| formula | space group | functional | result |
|---|---|---|---|
| V$_{12}$ReSi$_3$ | No. 47 | ML-r²SCAN | states at Fermi level 0.9 per eV per atom |
| Hf$_7$Sc$_4$In$_{21}$Cu$_{20}$ | No. 148 | ML-r²SCAN | interband ε2 (3 eV) 16 |